ML-r2SCAN with hybrid band edges gives amorphous Tb0.8Ga0.2O1.5 on GaN (remark: a learned potential made the glass; this method failed a lab check; 4f levels left out) a conduction band step from the semiconductor to the insulator of 1.20 eV.

ML-DFT (r2SCAN) predicts that a dilute solid solution of barium in Ag (metallic silver) has a solution enthalpy referenced to the pure solute element of 1.05 eV.

ML-r2SCAN+U and HSE06 gives Ca3MnO4 (space group Pmn2_1) an ε∞ of 3.27.

ML-HSE06 with spin-orbit coupling where it matters, over all directions gives La3ScO6 (space group Cmc21) a conduction-band effective mass of 1.56 mₑ.

ML-DFT (PBEsol) predicts that CaCu2 (space group P6_3/mmc) has a shear modulus μ of 27.7 GPa.

ML-HSE06 on a learned potential's paths predicts that Se interstitial migration in Zn4OSe3 (space group P-43m) (path: the easiest) has a migration barrier Em of 0.53 eV.

ML-r2SCAN+rVV10 predicts that a ScGe(010)/LaOF(100) stack (remark: this method failed a lab check) has a work of interfacial separation of 1.28 J/m².

ML-r2SCAN+U gives Ba3Ra5W8O24 (space group P222) a valence-band hole effective mass of 1.54 mₑ.

ML-r2SCAN+U+rVV10 gives KLiMnI4 (space group I-4) an enthalpy of formation of -1.18 eV atom⁻¹.

ML-r2SCAN+U gives BiCo3O8 (space group C2/m) an enthalpy of formation of -0.92 eV atom⁻¹.

ML-DFT (r2SCAN) gives a neutral vacancy on the Ru sublattice in SrRuO3 (monostrontium ruthenate) (space group C2/m) (Ru-rich) an energy of formation of 2.02 eV.

an ML model of a dielectric-dependent hybrid + spin-orbit coupling predicts that β-Al0.25In0.25Ga1.5O3/β-Al1.5In0.5O3 on β-Ga2O3(−201) (remark: this method failed a lab check) has a conduction band step from the first layer to the second layer of 0.89 eV.

ML-r2SCAN+rVV10 gives a (10-10) slab of LiCaP (space group P6_3/mmc) a specific surface energy of 0.93 J/m².

ML-DFT (r2SCAN) predicts that NaAlTe2 (space group C2/c) has a lattice contribution to the thermal conductivity at 300 K (directional average, single isotope per element, r2SCAN + BTE) of 0.69 W m⁻¹ K⁻¹.

ML-r2SCANh predicts that TiMnRhGa (space group I-4m2) has an estimated E_gap of 0.04 eV.

ML-r2SCAN+U predicts that NiSeO4 (nickel(II) selenate) (space group Cmcm) (remark: without LO-TO splitting) has a highest phonon wavenumber at q = 0 (without LO–TO splitting) of 930 cm-1.

ML-r2SCAN+rVV10 with HSE06 band edges gives the interface between Pt3Sn(111) and CaF2(110) (fluorite type) an electron Schottky barrier of 4.92 eV.

ML-r2SCAN+rVV10 gives a (110) slab of Sr3Al2P4 (space group C2/c) (from the bulk band edges) a VBM depth below vacuum of 3.69 eV.

ML-hybrid DFT (HSE06) gives CaLaAl3O7 (space group P21) an ε∞ of 2.98.

an ML model of the study of a defect (r2SCAN, against HSE06's band edges) gives a Cu interstitial in TiO2 (titanium(IV) oxide) (space group Pbcn) (remark: further charges may be stable) an E_form (mid-gap Fermi level, growth conditions favoring the defect) of 1.00 eV.

ML-r2SCAN+rVV10 predicts that amorphous Mg17.2Hf12.9Si9O60.9 (remark: a learned potential made the glass) has a formation energy of -3.26 eV atom⁻¹.

ML-DFT (r2SCAN) predicts that Cu in the Ti matrix (T = 850 K) has a ΔG_seg (bulk → GB) of -0.41 eV.

ML-r2SCAN+D4 gives SnSiTe (space group P4/nmm) an enthalpy of formation of 0.04 eV atom⁻¹.

ML-DFT (r2SCAN) predicts that MnRu3Al4 (space group P-31m) has an estimated E_gap of 0.00 eV.

ML-r2SCAN+rVV10 predicts that SnGe2Se6 (space group C2/c) has a conduction-band effective mass of 0.44 mₑ.

ML-DFT (r2SCAN) gives the LaIr2/CdZnTe2(110) interface an interface energy of 0.10 J/m².

ML-r2SCAN with HSE06 band edges gives the CaSi/AlGaN2(10-10) interface (remark: this method failed a lab check) an electron Schottky barrier of 1.55 eV.

ML-DFT (r2SCAN) predicts that a (101) slab of NaInAs (space group C2/m) has a specific surface energy of 0.38 J/m².

ML-hybrid DFT (HSE06) gives a vacancy on the Mg sublattice in Ca2MgWO6 (calcium magnesium tungstate) (space group C2/m) (remark: further charges may be stable) a trap level Et − Ev (+1/0) of 1.47 eV.

ML-DFT (r2SCAN) predicts that MgIn2SnN4 (space group Pmn2_1) has an electronic contribution to the dielectric constant from r2SCAN of 6.58.

ML-DFT (r2SCAN) gives the (01-12) surface of Hf4RhIr2 (space group R-3m) an electron work function of 3.64 eV.

ML-r2SCAN+rVV10 gives 1L-ZrNCl contacted by Pb(100) an unrelaxed work of separation W_sep of 0.28 J/m².